Every entry in this file is a machine-learned estimate of what the listed functional would return, not a calculated or measured result. Some random noise has been added.

For the relaxed adhesion energy (work per area to split the interface, minimized over which surface keeps the impurity) for bixbyite-type Y2O3(110) coated with Cr(110), with 8.8e14 atoms/cm² of Mn at the boundary (remark: not checked against measurements), the surrogate r2SCAN value is about 2.5 J/m2.
The surrogate r2SCAN+rVV10 relaxed work of separation for B-ended TaB2(0001) (aluminium diboride structure) covered first with a sheet density of 4.0e14 H atoms per cm² and then with In(101) (remark: this method has passed no lab check, and failed one on pairs that react) is 1.29 J/m2.
Q: What is the surrogate r2SCAN relaxed work of separation for an interface holding O at 6.2 atoms per nm² between Ga(010) and molybdenum disilicide-type WSi2(101) (remark: not checked against measurements)? A: 1.47 J/m².
For W(110) on rock salt-type TiN(110) with 1.3e15 atoms/cm² of N where the two meet (remark: not checked against measurements), surrogate r2SCAN gives the relaxed film-substrate work of separation as 2.24 J/m².
For the relaxed work of adhesion of an overlayer of Ru(0001) on B-ended NbB2(0001) (aluminium diboride structure) with 8.6 Cl atoms per square nanometre at the buried interface (remark: this method has passed no lab check, and failed one on pairs that react), surrogate r2SCAN+rVV10 yields 0.6 J/m².
The surrogate r2SCAN value of the impurity-modified work of separation for GaN(10-10) (wurtzite structure) coated with CuZn(110), with 0.81 ML of Cl at the boundary (remark: not checked against measurements) is about 1.1 J/m².
System: the Ir(111)-on-TiN(110) (rock salt structure) interface carrying 1.1e15 B atoms per square centimetre (remark: not checked against measurements); functional: surrogate r2SCAN; relaxed work of separation (impurity left on the energetically preferred surface): 4.3 J/m².
